1. monoclinic BaCu₈Ni₁₆Sr₇ [C2, no. 5]: ML-r2SCAN meta-GGA elastic constant (C13) 47 GPa
2. Ni2Mg4AlAg [C2/m]: ML-r2SCAN meta-GGA elastic constant (C13) 42 GPa
3. monoclinic Al₈Au₃ [C2/m, no. 12]: ML-r2SCAN meta-GGA elastic constant (C13) 73 GPa
4. rhombohedral B₂LaLuO₆ [R3̄, no. 148]: ML-r2SCAN meta-GGA elastic constant (C13) 98 GPa
5. Ti3Be2Ge4 [C2/m]: ML-r2SCAN meta-GGA elastic constant (C13) 60 GPa
6. orthorhombic Au₄In₃La₄Mg₄ [Immm, no. 71]: ML-r2SCAN meta-GGA elastic constant (C13) 44 GPa
7. Sr3Ga2N4 [C2/c]: ML-r2SCAN+rVV10 elastic constant (C13) 58 GPa
8. hexagonal C₂SbTeTi₄ [P6̄m2, no. 187]: ML-r2SCAN meta-GGA elastic constant (C13) 95 GPa
9. tetragonal Ga₉MgY₂ [P4/mmm, no. 123]: ML-r2SCAN meta-GGA elastic constant (C13) 48 GPa
10. monoclinic K₂PuS₄U [P2/m, no. 10]: ML-r2SCAN+rVV10 elastic constant (C13) 29 GPa
11. triclinic FNPd [P1̄, no. 2]: ML-r2SCAN+rVV10 elastic constant (C13) 22 GPa
12. orthorhombic AgS₂Te [Pmn2₁, no. 31]: ML-r2SCAN+rVV10 elastic constant (C13) 26 GPa